Estimates for ideal, clean interfaces

ML-estimated r²SCAN+rVV10 gives Pd(110) (Fm-3m) deposited on RaF2(111) (Fm-3m) (remark: this method failed a lab check: work of separation) a work of separation of 1.5 J/m2.
ML-estimated r²SCAN+rVV10 predicts that Nb3Pt(110) (Pm-3n) deposited on RuAl(110) (Pm-3m) has a work of separation of 4.7 J/m2.
ML-estimated r²SCAN+rVV10 gives Cs(100) (Im-3m) deposited on LaSe(100) (Fm-3m) a work of separation of 0.3 J/m2.
ML-estimated r²SCAN+rVV10 gives Fm-3m Al(111) on P63/mmc NiSb(10-11) a work of separation of 2.5 J/m2.
ML-estimated r²SCAN+rVV10 predicts that AgScO2(01-12) (R-3m) deposited on Sr3SiO(010) (Pnma) has a work of separation of 1.2 J/m2.
ML-estimated r²SCAN+rVV10 gives ScPt(110) (Pm-3m) deposited on Ti5Si4(101) (P41212) a work of separation of 3 J/m2.
ML-estimated r²SCAN+rVV10 predicts that Fd-3m TiW(100) [bcc (100)] on Fd-3m MgRh2O4(110) (remark: this method failed a lab check: work of separation) has a work of separation of 5.4 J/m2.
ML-estimated r²SCAN+rVV10 gives Ni(001) on WC-ended W2C(110) (ζ-Fe2N structure) (remark: this method has passed no lab check, and failed one on pairs that react) a work of separation of 4.4 J/m2.
ML-estimated r²SCAN+rVV10 gives TaSi2(0001) (P6422) deposited on Pb2ZrTiO6(110) (I4mm) [perovskite (100)] (remark: this method failed a lab check: work of separation) a work of separation of 1.8 J/m2.
ML-estimated r²SCAN+rVV10 predicts that SrHBr(001) (P4/nmm) deposited on Ca2Si(100) (Pnma) has a work of separation of 0.3 J/m2.
ML-estimated r²SCAN+rVV10 gives WB2(0001) (P63/mmc) deposited on YGa2(11-20) (P6/mmm) a work of separation of 3.8 J/m2.
ML-estimated r²SCAN+rVV10 gives Fe(110) (Im-3m) deposited on CuAl(10-1) (C2/m) a work of separation of 3.4 J/m2.
ML-estimated r²SCAN+rVV10 gives Ti2AlN(0001) (P63/mmc) deposited on BeF2(10-10) (P3121) (remark: this method failed a lab check: work of separation) a work of separation of 1.5 J/m2.
ML-estimated r²SCAN+rVV10 predicts that V(110) on Ti2N(101) (anti-rutile structure) (remark: this method has passed no lab check, and failed one on pairs that react) has a work of separation of 4 J/m2.
ML-estimated r²SCAN+rVV10 predicts that TiH2(101) (I4/mmm) deposited on HfTe3(001) (P21/m) has a work of separation of 0.8 J/m2.
ML-estimated r²SCAN+rVV10 predicts that P63/mmc MoSe2(0001) on I-42m Cu2ZnGeSe4(001) has a work of separation of 0.4 J/m2.
ML-estimated r²SCAN+rVV10 predicts that Fm-3m Ag(100) on P-6m2 TaN(10-10) has a work of separation of 1.7 J/m2.
ML-estimated r²SCAN+rVV10 predicts that Al(111) (Fm-3m) deposited on ZrO2(110) (Pca21) (remark: this method failed a lab check: work of separation) has a work of separation of 1.6 J/m2.
ML-estimated r²SCAN+rVV10 predicts that Tc(10-11) (P63/mmc) deposited on ScPt(110) (Pm-3m) has a work of separation of 3.6 J/m2.
ML-estimated r²SCAN+rVV10 predicts that Al(100) (Fm-3m) deposited on SrY2O4(001) (Pnma) (remark: this method failed a lab check: work of separation) has a work of separation of 1.3 J/m2.
ML-estimated r²SCAN+rVV10 predicts that CdCl2(0001) (R-3m) deposited on RbSmO2(10-11) (R-3m) has a work of separation of 0.3 J/m2.
ML-estimated r²SCAN+rVV10 predicts that LaRu2(110) (Fd-3m) deposited on TbHg(100) (Pm-3m) has a work of separation of 3.6 J/m2.
ML-estimated r²SCAN+rVV10 gives Tc(10-10) (P63/mmc) deposited on ZnF2(100) (P42/mnm) (remark: this method failed a lab check: work of separation) a work of separation of 1 J/m2.
ML-estimated r²SCAN+rVV10 predicts that C2/m CoGe(110) on Pbam Ti9Se2(010) has a work of separation of 2.8 J/m2.